a hexagonal TaB2 (10-11)/hexagonal AlN (10-10) junction was studied in ML-r2SCAN+rVV10 (remark: this method failed a lab check), where its work of separation equals 2.03 J/m².
Within ML-r2SCAN meta-GGA, the (001) surface plane of tetragonal LiCaO (lithium calcium oxide) [P4/nmm] is found to have a work function of 2.77 eV.
Within ML-r2SCAN meta-GGA, the interface between crystalline Al3TaC4 and amorphous Al2O3 (remark: a learned potential made the glass; this method failed a lab check) is found to have an effective work function of 3.65 eV.
Within ML-r2SCAN+rVV10, melt-quenched amorphous silicon zinc boron oxide (Zn/(Si+Zn+B) = 0.23, B/(Si+Zn+B) = 0.12) (remark: a learned potential made the glass) is found to have a density of 2.68 g/cm³.
Within ML-r2SCAN meta-GGA, the (210) surface of Li2AgAu [Fm-3m] is found to have a surface energy of 0.83 J/m2.
Within ML-r2SCAN meta-GGA, cubic Ag5Re2NaO2F7 [F-43m] is found to have an energy of formation of -1.47 eV/atom.
Within ML-HSE06 hybrid DFT, melt-quenched amorphous SiMgON (30.5 at.% Si, 6.7 at.% Mg, 52.7 at.% O and 10 at.% N) (remark: a learned potential made the glass) is found to have a predicted gap with tail states of 4.80 eV.
Within ML-r2SCAN meta-GGA, a neutral Rh vacancy in Ge16PtRh7 [P4/mbm] (Rh-rich) is found to have a defect formation energy of 2.21 eV.